Rough figures, taken from calculations and perturbed at random

Within approximate HSE06, Sn on Ga's site next to Te on As's site in zinc-blende GaAs (F-43m) is found to have a reaction energy gain for Sn_Ga(+1) + Te_As(+1) + 2 e⁻ → Sn_Ga–Te_As(0) of -0.34 eV.
Within approximate HSE06, As on Te's site next to a vacancy of Cd in zinc-blende CdTe (remark: As_Te–v_Cd(+3) can rearrange into a lower defect; As_Te–v_Cd can rearrange into a lower defect; the host may rearrange around As_Te(+1)) is found to have a pair binding energy (As_Te(+1) + v_Cd(0) + 2 h⁺ → As_Te–v_Cd(+3)) of 2.54 eV.